A fitted model's guesses for real and hypothetical materials:

Task: estimate the ML-r2SCAN result for an amorphous SiO2/HfO2 gate stack with 50% Ta–50% Sc oxide dipole layer (remark: a learned potential made the glass; this method failed a lab check; the HfO2 is largely crystalline).
Answer: threshold shift -0.095 V

Q: What does ML-r2SCAN+rVV10 give for NiZr2Se4 in P-1?
A: The bulk modulus is 67 GPa.

Q: What does ML-r2SCAN give for monoclinic AgAuPtV3Y in C2, monoclinic?
A: The shear modulus is 51 GPa.

Q: What does ML-r2SCAN with hybrid band edges give for amorphous Ga0.8Ge0.2O1.6 on InGaSb2 (remark: a learned potential made the glass; this method failed a lab check)?
A: The electron barrier is 0.88 eV.

Q: What does ML-r2SCAN give for TmCrGe in Amm2?
A: The plasma frequency is 1.74 eV.

Q: What does ML-r2SCAN give for Mg14AlZn9IrRh4C2 in P3m1?
A: The energy of formation is -0.27 eV/atom.

Q: What does ML-r2SCAN give for rhombohedral intermetallic Y4Ag2ZnAl in R-3m, rhombohedral?
A: The bulk modulus is 69 GPa.

Task: estimate the ML-r2SCAN+rVV10 with HSE06 band edges result for the Pt(111)/ML MoSi2N4 junction (remark: this method failed a lab check).
Answer: electron barrier 1.39 eV

Q: What does ML-r2SCAN+rVV10 with HSE06 band edges give for the β-YSF(10-10)/tetragonal CdSnP2(110) heterointerface?
A: The valence offset (film less substrate) is -1.56 eV.

Q: What does ML-HSE06 give for a (201)-oriented surface of monoclinic yttrium gold selenide (YAuSe2) in C2/m, monoclinic (from the bulk band edges)?
A: The ionization energy is 5.87 eV.

Q: What does ML-r2SCAN+rVV10 with HSE06 band edges give for the cubic ZrRh3(110)/cubic BAs(111)B contact (remark: this method failed a lab check)?
A: The electron barrier is 1.33 eV.

Task: estimate the ML-r2SCAN result for ScZr3Y4 in I4/mmm.
Answer: predicted band gap 0.00 eV